Neural-network predictions for real and hypothetical materials

| crystal | functional | electron injection barrier [eV] |
|---|---|---|
| Ir (001) deposited on YAlO3 (001) | ML-r2SCAN+rVV10 with HSE06 band edges | 3.99 |
| In(101) on MoO3(100) (molybdite structure) | ML-r2SCAN+rVV10 with HSE06 band edges | 0.37 |
| Be (0001) deposited on Y2Si2O7 (110) | ML-r2SCAN+rVV10 with HSE06 band edges | 2.50 |
| Cu3Au(111) on Sr-ended SrHfO3(101) (orthorhombic perovskite structure) | ML-r2SCAN+rVV10 with HSE06 band edges | 2.76 |
| Cu3Au (111) deposited on CeO2 (110) | ML-r2SCAN+rVV10 with HSE06 band edges | 0.99 |
| TiN (001) deposited on CaMoO4 (001) | ML-r2SCAN+rVV10 with HSE06 band edges | 0.34 |
| TiN(001) on Ca-ended CaSnO3(010) (orthorhombic perovskite structure) | ML-r2SCAN+rVV10 with HSE06 band edges | -0.17 |
| Tl (0001) deposited on LaOCl (001) | ML-r2SCAN+rVV10 with HSE06 band edges | 1.19 |
| Sb (0001) deposited on Ca-terminated CaZrO3 (010) | ML-r2SCAN+rVV10 with HSE06 band edges | 3.28 |
| Au (111) deposited on Li2SiO3 (100) | ML-r2SCAN+rVV10 with HSE06 band edges | 4.54 |
| CuZn(110) on SrO-ended SrTiO3(001) (cubic perovskite structure) | ML-r2SCAN+rVV10 with HSE06 band edges | 1.07 |
| K(110) on BiOCl(001) (matlockite structure) | ML-r2SCAN+rVV10 with HSE06 band edges | -0.40 |